# Output of a DFT surrogate for known or invented materials

CuAl contact on Cd₂SeTe (001) | ML-r²SCAN with HSE06 band edges (remark: this method failed a lab check) | n-type barrier height: -0.1 eV
ScBiSe3 (P21/m), Se on Bi's site, in the growth that favours it most | ML-r²SCAN+rVV10 with HSE06 band edges (remark: further charges may be stable) | defect formation energy E^f for a mid-gap Fermi level: 0.9 eV
Pt₂SiO₆ (Cmc2₁) | ML-HSE06 | predicted band gap: 2.7 eV
LaCuSe₂ (P2₁/c), Cuᵢ center, growth conditions giving the lowest defect formation energy | ML-r²SCAN with HSE06 band edges (remark: further charges may be stable) | defect formation energy E^f for a mid-gap Fermi level: 0.8 eV
Mn (I-43m), dilute Ru solute | ML-r²SCAN | solution energy relative to the elemental solute: -0.7 eV
TlVF₄·2H₂O (C2/c) | ML-r²SCAN+U | E_f: -2.0 eV atom⁻¹
MgO₂H₂ (0001) (P3̄m1)/AlN (112̄0) (P6₃mc) heterostructure | ML-r²SCAN+rVV10 with HSE06 band edges | VBO (MgO₂H₂ − AlN): -2.0 eV
Ti₅TaAu₅ (C2/m) | ML-r²SCAN | predicted band gap: 0.0 eV
SrMg₂Sb₂ (101̄1) (P3̄m1)/Si (111) (Fd3̄m) heterostructure, lattice match 2 | ML-r²SCAN+rVV10 with HSE06 band edges | VBO (SrMg₂Sb₂ − Si): -0.1 eV
amorphous C oxynitride with 62% N | ML-r²SCAN+rVV10 (remark: a learned potential made the glass) | ΔEf: -0.8 eV atom⁻¹
Sr₂Sn(111) surface (Fm3̄m) | ML-r²SCAN | surface energy: 0.4 J m-2
ZrC (Fm3̄m) | ML-GGA-PBEsol | bulk resistivity at room temperature: 16 micro-ohm cm
LiF (100) (Fm3̄m)/LiO (101̄0) (P6₃/mmc) heterostructure | ML-r²SCAN+rVV10 with HSE06 band edges | VBO (LiF − LiO): -4.3 eV
Ge covered by a-Sc₀.₉Ta₀.₁O₁.₆ | ML-r²SCAN with hybrid band edges (remark: a learned potential made the glass; this method failed a lab check) | CBO (Sc₀.₉Ta₀.₁O₁.₆ relative to Ge): 2.6 eV
CaPrAlNiO₆ (P2₁/m) | ML-r²SCAN | E_f: -2.7 eV atom⁻¹
SrLaGaBi (Pmmn) | ML-r²SCAN+rVV10 (remark: without LO-TO splitting) | highest optical phonon frequency at Γ: 174 cm^-1